{"compound": "MgCdTeSe", "space_group": "R3m", "system": "N on Te's site, in the growth that favours it most", "method": "ML-r²SCAN+rVV10 with HSE06 band edges", "remark": "further charges may be stable", "formation energy for EF in the middle of the band gap [eV]": 1.98}